## zinc orthovanadate [P-1]
ML-r2SCAN, quasi-harmonic to first order results
mean linear thermal expansion at 300 K by r2SCAN: 7.3 10⁻⁶/K

## Cu1 S4 Sc2 [Fd-3m]
ML-r2SCAN, quasi-harmonic to first order results
mean linear thermal expansion at 300 K by r2SCAN: 10.0 10⁻⁶/K

## Pt1 Te2 Y6 [I-42m]
ML-DFT-r2SCAN results
mean linear thermal expansion at 300 K: 12.8 ppm/K

## Au6 Ga2 Ir7 Pr1 Ti6 [P-62m]
ML-r2SCAN, quasi-harmonic to first order results
mean linear thermal expansion at 300 K by r2SCAN: 9.4 10⁻⁶/K

## Ga2 Ge1 Sb1 [I-42d]
ML-r2SCAN, quasi-harmonic to first order results
mean linear thermal expansion at 300 K by r2SCAN: 8.1 10⁻⁶/K

## Sr5Cr4Si6 [Immm]
ML-DFT-r2SCAN results
mean linear thermal expansion at 300 K: 13.6 ppm/K

## Al1 Hf5 N4 [I4/m]
ML-DFT-r2SCAN results
mean linear thermal expansion at 300 K: 6.9 ppm/K

## Ir2 Pd1 Zr4 [I4/mmm]
ML-r2SCAN, quasi-harmonic to first order results
mean linear thermal expansion at 300 K by r2SCAN: 8.0 10⁻⁶/K